Source of all values: a machine-learned model estimating the named method's output, not calculations or measurements. Some random noise has been added.

Q: What is the ML-predicted r²SCAN+rVV10 relaxed work of adhesion for a layer of K(110) on a substrate of Ti-terminated Ti2AlN(0001) with an amount of O equivalent to 1.50 ML sandwiched between them (remark: this method has passed no lab check, and failed one on pairs that react)? A: 1.1 J/m².
ML-predicted r²SCAN+rVV10 puts the relaxed work of separation (impurity left on the energetically preferred surface) for the interface between TiN(001) and PtSi(111) containing 4.5e14 atoms/cm² of B (remark: this method has passed no lab check, and failed one on pairs that react) at 2.18 J/m².
Entry for Ni(001) on MgGa2O4(001) with 8.7 atoms/nm² of Cl trapped beneath the film (remark: not checked against measurements): ML-predicted r²SCAN separation energy per unit area (after relaxation, impurity kept on the side that minimizes the energy) = 0.0 J/m².
Next is the interface between NiAl(110) and TiO2-terminated SrTiO3(001) containing 11.0 atoms of S per square nanometre (remark: not checked against measurements), where ML-predicted r²SCAN puts the relaxed adhesion energy (work per area to split the interface, minimized over which surface keeps the impurity) at about 0.11 J/m².
With ML-predicted r²SCAN, the separation energy per unit area (after relaxation, impurity kept on the side that minimizes the energy) for an interface holding Si at an areal density of 3.0 nm^-2 between Bi(0001) and OsB2(110) (remark: not checked against measurements) is about 0.37 J/m².
Based on ML-predicted r²SCAN, the work of separation after relaxation for Pt3Sn(111) on O-terminated PdCoO2(0001) with 4.5 atoms of B per square nanometre between them (remark: not checked against measurements) is estimated at 2.08 J/m².
ML-predicted r²SCAN | TaB(111) coated with La(111), with Mg at 0.86 monolayer coverage at the boundary (remark: not checked against measurements) | work of separation | 2.0 J/m²
If ML-predicted r²SCAN is used for the Al(111)/B-terminated TaB2(0001) junction incorporating a sheet density of 1.7e14 F atoms per cm² (remark: not checked against measurements), the resulting relaxed work of separation (impurity left on the energetically preferred surface) is 1.3 J/m².
The short answer is that the ML-predicted r²SCAN+rVV10 relaxed film-substrate work of separation for Ag(001) deposited over 13.9 B atoms per square nanometre on tetragonal zirconia-structured ZrO2(001) (remark: this method failed a lab check: a work of adhesion's change between two substrates) is 1.5 J/m².
The short answer is that the ML-predicted r²SCAN work of separation for the Sn(100)/β-gallia-structured Al2O3(100) junction incorporating 3.1 atoms/nm² of O (remark: not checked against measurements) is about 0.4 J/m².
Q: What is the ML-predicted r²SCAN+rVV10 relaxed work of separation (cost per unit area of detaching the film, with the impurity on the more favourable face) for the Pt(001)/GaPO4(01-12) junction incorporating N at an areal density of 6.0 nm^-2 (remark: this method failed a lab check: a work of adhesion's change between two substrates)? A: 0.42 J/m².
ML-predicted r²SCAN+rVV10 puts the work of separation (relaxed separated slabs minus the joined interface, per unit area, with the impurity on its preferred side) for the AgMg(110)-on-ScB2(10-11) interface carrying F at an areal density of 4.8 nm^-2 (remark: this method has passed no lab check, and failed one on pairs that react) at 1.2 J/m².
Here the work of separation (relaxed separated slabs minus the joined interface, per unit area, with the impurity on its preferred side) for an interface holding a sheet density of 3.4e14 F atoms per cm² between W(110) and V2C(111) (remark: this method has passed no lab check, and failed one on pairs that react) is given by ML-predicted r²SCAN+rVV10 as 2.8 J/m².
